amorphous Si86B9Fe5 oxide
functional: ML-r2SCAN+rVV10
remark: a learned potential made the glass
formation energy: -2.92 eV/atom